Rough figures, taken from calculations and perturbed at random

[approximate HSE06] sapphire (Al2O3), Ge_Al-O_i complex: E_B (neutral) = 1.23 eV
[approximate HSE06] hexagonal GaN, F atom occupying a N site: thermodynamic +2/0 level above the valence band = 2.52 eV
[approximate hybrid DFT (HSE06)] 4H-silicon carbide, complex of F replacing C and vanadium replacing Si: ε(3+/2+) − Ev = 0.33 eV
[approximate HSE06] α-quartz SiO2, 1NN complex of the As_Si substitutional defect with the F interstitial (remark: the host may rearrange around As_Si–F_i(-2)): 0/-2 level relative to the VBM = 5.44 eV
[approximate HSE06] monoclinic Ga2O3, Si at a site normally held by Ga next to an empty Ga lattice site (remark: Si_Ga–v_Ga can rearrange into a lower defect; v_Ga can rearrange into a lower defect): defect-pair binding energy for Si_Ga(+1) + v_Ga(-3) → Si_Ga–v_Ga(-2) = 1.02 eV
[approximate HSE06] monoclinic ZrO2, substitutional Ga on the Zr site immediately neighbouring the Sr-on-Zr substitution (remark: the host may rearrange around Ga_Zr–Sr_Zr(-1)): energy of the -1/-3 transition above the valence band top = 2.6 eV
[approximate r2SCAN] HfO2 (space group Pca21), carbon hopping via vacancies, polar orthorhombic, on O's site, paired with a vacancy of O, charge 0: energy barrier for diffusion (excluding formation) (along [0 0 1]) = 1.33 eV
[approximate HSE06] HfZrO4 (space group Pc), F substituting for O immediately neighbouring N occupying one O site, an ordered alloy: thermodynamic +2/0 level above the valence band = 1.57 eV